Estimated by a model fitted to DFT

crystal; space group; system; functional; remark; result
α-Al2O3; -; Ag_Al substitutional defect next to La at a site normally held by Al; ML-estimated HSE06; -; binding energy of the complex formed via Ag_Al(+1) + La_Al(+1) → Ag_Al–La_Al(+2) 0.64 eV
HfSiO4; I41/amd; Ba_Hf-Si_Hf complex; surrogate HSE06; -; fixed-charge binding energy (q = +1) 1.43 eV
GaSb; F-43m; Co migration by the interstitial mechanism, zinc-blende, charge 0; ML-predicted r2SCAN; -; energy barrier for diffusion (excluding formation) 0.29 eV
polar orthorhombic HfO2; -; Ni at a site normally held by Hf immediately neighbouring Mg substituting for Hf; ML-estimated HSE06; shallow levels aren't counted; transition level above valence band (-1/-2) 1.62 eV
zinc-blende SiC; -; Sn occupying one Si site and Be at an interstitial site on neighbouring sites; estimated HSE06; shallow levels aren't counted; location of ε(+2/0) above the valence band edge 2.09 eV
anatase TiO2; -; diffusing F interstitials [-1]; ML-predicted r2SCAN; -; migration barrier 0.58 eV
cuprite Cu2O; -; Si_Cu-V_O pair; ML-HSE06; -; binding energy for E_F pinned at the conduction band's bottom 0.13 eV
cubic BN; -; complex of Cl in place of one N atom and a F_i interstitial; ML-estimated HSE06; -; binding energy (positive if they attract) (Fermi level at the valence band's top) -0.18 eV
ZrO2; P42/nmc; Sr_Zr–V_Zr complex with charge -6, tetragonal; ML-HSE06; -; migration barrier 3.03 eV
zincite (ZnO); -; first-neighbour pair formed by Si occupying one Zn site and the C-on-Zn substitution; ML-HSE06; shallow levels aren't counted; transition level above valence band (+2/+1) 2.32 eV
wurtzite AlN; -; vacant N site paired with interstitial Fe; surrogate HSE06; shallow levels aren't counted; ε(+1/0) − E_V 3.72 eV
Hf0.5Zr0.5O2 in hafnia's polar orthorhombic form, with Hf and Zr in alternate (001) planes; -; Ti substituting for Zr beside a Mg atom occupying a Zr site; ML-estimated HSE06; shallow levels aren't counted; 0/-2 thermodynamic level below the CBM 4.39 eV